Estimated by a model fitted to DFT

formula, case, functional, result
polar orthorhombic HfO2, "mobile interstitial Y, q = +3", ML-estimated r2SCAN, rate-limiting migration barrier 2.48 eV
3C-SiC, Al_Si-Sn_Si complex, surrogate HSE06, binding energy of the complex formed via Al_Si(-1) + Sn_Si(0) → Al_Si–Sn_Si(-1) -0.05 eV